The following values are all machine-learning estimates of the named functional's results, rather than calculations or measurements. Some random noise has been added.

The table lists the ML-predicted r2SCAN minimum segregation energy (interface minus semiconductor interior, at the most favourable site) for interstitial O sitting between the TaB2 film and the Si(110) surface (remark: an idealized interface) as about -0.35 eV.
The dopant segregation energy (positive if the dopant prefers the semiconductor interior to every interface site) that ML-predicted r2SCAN assigns to an extra Na atom between lattice sites at the interface of CaGe on Si(001) (remark: an idealized interface) is about -0.87 eV.
For a single Pd interstitial placed at the Rh-on-Si(001) interface (remark: an idealized interface), ML-predicted r2SCAN gives the dopant segregation energy (positive if the dopant prefers the semiconductor interior to every interface site) as -1.6 eV.
Within ML-predicted r2SCAN, the solute segregation energy (energy with the dopant at its preferred interface site less that with it in the semiconductor) for Bi on a host lattice site at the junction of amorphous Mg0.8Al0.2O1.1 and Si(001) (remark: an idealized interface; a learned potential made the glass) comes to -0.4 eV.
